ML-r2SCAN+rVV10 with HSE06 band edges predicts that zinc-blende ZnTe(110) deposited on tetragonal AgTcO$_4$(001) has a VBM of the film relative to the substrate of 2.15 eV.
ML-r2SCAN+rVV10 with HSE06 band edges gives orthorhombic Ca$_2$Si(011) deposited on cubic ZnS(110) a VBM of the film relative to the substrate of 2.07 eV.